Machine-learned estimates follow: all values approximate what the named method would give, and none is a calculation or measurement. Some random noise has been added.

The estimated r2SCAN result for the dopant segregation energy of Sc at an interstitial site in the interfacial region of Ni3Ge (Cu3Au type)/Si(001) (remark: an idealized interface) is -1.0 eV.
Estimated r2SCAN relaxed separation work (lower of the values for leaving the impurity on the film or on the substrate) for a film of Sn(100) on Co-ended CoSi(111) (FeSi structure) with Ti at 0.79 monolayer coverage at the interface (remark: not checked against measurements): about 2.4 J/m2.
If estimated r2SCAN+rVV10 is used for Li(110) on rock salt-type HfC(110) with B at a coverage of 1.05 ML between them (remark: this method has passed no lab check, and failed one on pairs that react), the resulting relaxed work of separation is 2.12 J/m2.
The estimated r2SCAN value of the energy of segregation (dopant at the optimal interface site minus dopant in the semiconductor) for the S_i defect at an interface site in the amorphous HfO2/Si(001) stack (remark: an idealized interface; a learned potential made the glass) is -1.7 eV.
If you need the film-substrate work of separation (including relaxation, with the impurity remaining on the surface where it is more stable) for Au(111)/MnP-type NiGe(011) with an amount of B equivalent to 1/3 ML between film and substrate (remark: not checked against measurements), estimated r2SCAN gives 1.43 J/m2.
Using estimated r2SCAN, we find that the dopant segregation energy (positive if the dopant prefers the semiconductor interior to every interface site) for the TiCr2 (relaxed from COD 1525361)/Si(111) interface with one Fe atom in an interstitial position (remark: an idealized interface) is about -2.6 eV.
Result for an extra Na atom between lattice sites at the interface of NiGe on Si(001) (remark: an idealized interface), estimated r2SCAN level, segregation energy (negative when the best interface site is more stable than a site inside the semiconductor): -1.93 eV.
Checked the estimated r2SCAN interface segregation energy for an extra Al atom between lattice sites at the Si(110) face beneath a layer of MoNi3 (relaxed from COD 1522820) (remark: an idealized interface) and got about -2.71 eV.
With the estimated r2SCAN functional, the dopant segregation energy for Li at an interstitial site at the interface of Ni3Ge on Ge(111) (remark: an idealized interface) works out to about -0.7 eV.
Modelling the Si vacancy and Cr substituting for Si on neighbouring sites in α-quartz SiO2 with estimated HSE06, one finds that the pair binding energy (energy of the isolated neutral defects minus that of the neutral pair) is 3.2 eV.
We report the estimated r2SCAN energy of segregation (dopant at the optimal interface site minus dopant in the semiconductor) for one Ti atom in an interstitial position at the buried interface of YSb-covered Ge(001) (remark: an idealized interface) as -1.64 eV.
Estimated HSE06 puts the defect-defect binding energy for Al on the Ge sublattice as a nearest neighbour of a substitutional Ni atom in germanium (remark: all defects neutral) at 0.4 eV.
As for an interstitial Co atom placed at the Au-on-SiGe(001) interface (remark: an idealized interface), the dopant segregation energy (positive if the dopant prefers the semiconductor interior to every interface site) with estimated r2SCAN comes out at -0.8 eV.
Going by estimated r2SCAN, the segregation energy (dopant energy at the best interface site minus that inside the semiconductor) for a substitutional S atom at the interface of SiGe(001) with an overlayer of LaGe (remark: an idealized interface) should be about -2.07 eV.
At the estimated r2SCAN level, the interfacial segregation energy for the H interstitial in the interfacial region of amorphous Al2Mg2O5/Si(001) (remark: an idealized interface; a learned potential made the glass) is -0.9 eV.
